Within ML-r2SCAN, tetragonal LiPa$_3$O$_8$ (I4/mmm) is found to have an estimated VBM–CBM gap of 3.03 eV.
Within ML-r2SCAN, tetragonal LaRhGe (P4/nmm) is found to have an estimated VBM–CBM gap of 0.00 eV.
Within ML-TASK, Ag4SiSe4 (I-4) is found to have an estimated VBM–CBM gap of 1.54 eV.
monoclinic LiYVWO$_6$ (P2$_1$) was studied in ML-r²SCAN+U, where its estimated VBM–CBM gap equals 1.18 eV.
trigonal Ag$_3$PdGaO$_4$ (P$\bar{3}$m1) was studied in ML-r2SCAN, where its estimated VBM–CBM gap equals 0.00 eV.
Within ML-r2SCAN, rhombohedral CaHg$_4$P$_2$ (R$\bar{3}$m) is found to have an estimated VBM–CBM gap of 0.00 eV.
monoclinic TlHgAlCl$_4$ (C2/m) was studied in ML-r²SCAN+rVV10, where its estimated VBM–CBM gap equals 3.33 eV.
Within ML-r2SCAN, Ta6Ti3Nb4Mo12W2 (P-43m) is found to have an estimated VBM–CBM gap of 0.00 eV.
SrNbMg2Ga8 (P-3m1) was studied in ML-r²SCAN+U, where its estimated VBM–CBM gap equals 0.00 eV.
Within ML-r2SCAN, monoclinic GeAs$_2$O$_7$ (P2$_1$/c) is found to have an estimated VBM–CBM gap of 3.65 eV.
barite-type potassium perchlorate was studied in ML-TASK, where its estimated VBM–CBM gap equals 7.71 eV.
Within ML-r2SCAN, monoclinic BaLa$_3$Y$_8$ (Cm) is found to have an estimated VBM–CBM gap of 0.00 eV.
K2Sn2Si2O7 (P-3m1) was studied in ML-r2SCAN, where its estimated VBM–CBM gap equals 3.15 eV.
Within ML-r²SCAN+rVV10, SrY2O3 (P-3m1) is found to have an estimated VBM–CBM gap of 0.00 eV.
rhombohedral SrCaAlSn (R$\bar{3}$m) was studied in ML-r2SCAN, where its estimated VBM–CBM gap equals 0.00 eV.
Within ML-r²SCAN+rVV10, tetragonal SrCa$_3$Pt$_{12}$Se$_4$S$_{12}$ (I$\bar{4}$m2) is found to have an estimated VBM–CBM gap of 0.69 eV.
rhombohedral Ni$_{15}$AlSi$_4$ (R$\bar{3}$m) was studied in ML-r2SCAN, where its estimated VBM–CBM gap equals 0.00 eV.
Within ML-r2SCAN, Th6Be9Al3Co20Ir2 (Pmn21) is found to have an estimated VBM–CBM gap of 0.00 eV.
Within ML-r2SCAN, tetragonal YSc$_2$Sn$_4$ (P4/mmm) is found to have an estimated VBM–CBM gap of 0.00 eV.
tetragonal Si$_2$H$_6$N$_{10}$ (I4$_1$/a) was studied in ML-r²SCAN+rVV10, where its estimated VBM–CBM gap equals 5.17 eV.
Within ML-r2SCAN, rhombohedral Ho$_2$Tm$_2$Co$_3$ (R$\bar{3}$m) (remark: 4f levels left out) is found to have an estimated VBM–CBM gap of 0.00 eV.
Within ML-r2SCAN, Ni2GaGeSi2 (R3m) is found to have an estimated VBM–CBM gap of 0.00 eV.
Within ML-r²SCAN+rVV10, orthorhombic La$_8$BiSb$_3$Se$_4$ (Cmme) is found to have an estimated VBM–CBM gap of 0.00 eV.
monoclinic La$_4$Si$_2$Sn$_5$ (P2/m) was studied in ML-r2SCAN, where its estimated VBM–CBM gap equals 0.00 eV.